Learned estimates of DFT results for real and hypothetical materials

With ML-r2SCAN with HSE06 band edges, we obtain for the Y3Au2/AlGaN2 (0001) metal-semiconductor junction (remark: this method failed a lab check) an electron barrier height of 1.22 eV.

With ML-r2SCAN with HSE06 band edges, we obtain for the PtZn/germanium (111) metal-semiconductor junction (remark: this method failed a lab check) an electron barrier height of 0.66 eV.

Calculations on the Pd2Ga/Ga2AsSb (001) metal-semiconductor junction with ML-r2SCAN with HSE06 band edges (remark: this method failed a lab check) yield an electron barrier height of 0.19 eV.

With ML-r2SCAN with HSE06 band edges, we obtain for the Nb2Se3/silicon (111) metal-semiconductor junction (remark: this method failed a lab check) an electron barrier height of 0.44 eV.